Estimates for ideal, clean interfaces

Calculations on Pm-3n Nb3Pt(110) on C2/c LiTa3O8(110) with ML-r2SCAN+rVV10 (remark: this method failed a lab check: work of separation) yield a work of separation of 2.76 J/m².
With ML-r2SCAN+rVV10, we obtain for hexagonal Tl(10-11) covered by cubic TiRe(110) a work of separation of 2.26 J/m².
With ML-r2SCAN+rVV10, we obtain for rhombohedral Al2O3(11-23) covered by orthorhombic CaBr2(110) a work of separation of 0.9 J/m².
With ML-r2SCAN+rVV10, we obtain for rhombohedral Ca2PI(10-14) covered by hexagonal BeO(11-20) a work of separation of 0.42 J/m².